Machine-learning estimates, not calculations

Task: estimate the ML-predicted r2SCAN result for the +1 state of Ru_i in SiC (space group P63mc) (4H).
Answer: migration barrier 2.17 eV